Estimated by a model fitted to DFT

the cubic ZrC(100)/cubic BaNbO3(110) interface was studied in ML-predicted r2SCAN+rVV10, where its work of separation W_sep equals 1.7 J/m².
Within ML-predicted r2SCAN+rVV10, the tetragonal MnO2(100)/tetragonal RbN3(001) interface is found to have a work of separation W_sep of 0.7 J/m².